Estimated by a model fitted to DFT

formula  symmetry  system  theory  remark  result
anatase TiO2  I41/amd  complex of substitutional molybdenum on the titanium sublattice and the oxygen vacancy  ML-predicted HSE06  shallow levels aren't counted  CBM-referenced depth of ε(+4/+3) 0.93 eV
silicon  -  interstitial H next to interstitial Mn  ML-HSE06  shallow levels aren't counted  distance of the +1/0 level below the conduction band 0.47 eV